Predictions of a model fitted to DFT for known or invented materials.

With ML-PBEsol, we obtain for PbPdNd2 [I4/mmm, no. 139] a shear modulus of 22.8 GPa. With ML-r2SCAN+rVV10, we obtain for Be3MgTe4 [P-43m, no. 215] a shear modulus of 29.4 GPa.